TiRe2Cu (space group Fm-3m), (110) surface | ML-DFT (r2SCAN) | WF 4.6 eV
BaLuAgTe3 (space group P6_3mc, hexagonal) | ML-r²SCAN+rVV10 | K0 42 GPa